## tetragonal CsAuCl$_{3}$(112) on cubic SrS(100)
ML-r²SCAN+rVV10 results
remark: this method failed a lab check
work of separation: 0.38 J/m²